Properties predicted by machine learning for materials that may not exist:

ML-r2SCAN+rVV10 run on K2NpSe3 in C2/m, No. 12 finished: average electron effective mass = 14.0 mₑ